| Formula | Symmetry | Case | Theory | Remark | Result |
|---|---|---|---|---|---|
| V3MoO11 | P21/m, #11 | - | ML-HSE06 | - | predicted bandgap energy 1.54 eV |
| SiO2/HfO2 (amorphous, oxide dipole layer with Eu/Mg = 75/25) | - | - | ML-r2SCAN | a learned potential made the glass; this method failed a lab check; the HfO2 is largely crystalline | ΔVT -0.402 V |
| AlAs1−xPx (x = 0.1875)/AlAs interface on a (001) InP substrate | - | - | ML-HSE06 + SOC | this method failed a lab check | ΔEv (AlAs0.8125P0.1875 relative to AlAs) -0.03 eV |
| AlGeTe3 | P-31m, #162 | V_{Te}^{×}, in the tellurium-rich limit | ML-r2SCAN | - | energy of formation 1.33 eV |
| hafnium potassium silicon scandium oxide glass (Hf0.48K0.28Si0.14Sc0.1O1.53) | - | - | ML-r2SCAN with HSE06's shift | a learned potential made the glass; this method failed a lab check | predicted optical gap E_opt from Tauc extrapolation 5.59 eV |
| Cs3VSe4 | Pnma, #62 | - | ML-r2SCAN+rVV10 | - | effective mass of electrons 3.9 m₀ |
| Na2Ba2ThS5 | C2/m, #12 | (10-1) face | ML-r2SCAN+rVV10 | - | ionization potential (IP) 4.99 eV |
| bilayer CrAsS4 | - | - | ML-r2SCAN+rVV10 | this method failed a lab check | interlayer separation energy 0.263 J/m² |
| WCo3 | P63/mmc | (0001) surface | ML-r2SCAN | - | vacuum work function 5.10 eV |
| C2/c GdNbO4(110)/Pnma SnSe(100) heterostructure, fit 2 | - | - | ML-r2SCAN+rVV10 with HSE06 band edges | 4f levels left out | ΔEv (GdNbO4 relative to SnSe) -2.59 eV |
| MgHfVN3 | I-4m2, #119 | - | ML-r2SCAN | - | bulk modulus 229 GPa |
| distorted perovskite calcium hafnium sulfide | - | at T = 300 K | ML-r2SCAN | - | phonon thermal conductivity of the isotopically pure crystal 2.47 W/mK |
| amorphous As29Ge27Se44 | - | - | ML-r2SCAN+D3 | a learned potential made the glass | predicted electronic gap not counting tail states 1.46 eV |
| Se-Ge-Si-Sb glass (37 at.% Ge, 14 at.% Si and 8 at.% Sb, balance Se) | - | - | an ML model of a learned potential | - | density (d) 4.33 g/cm^3 |
| CdS1−xSex (x = 0.5625)/In0.5Al0.1875Ga0.3125As interface on a (001) InP substrate | - | - | ML-HSE06 + SOC | this method failed a lab check | ΔEv (CdS0.4375Se0.5625 relative to In0.5Al0.1875Ga0.3125As) -0.88 eV |
| ScRh2Zn | P4/mmm, #123 | (100) face | ML-r2SCAN | - | specific surface energy 2.05 J/m² |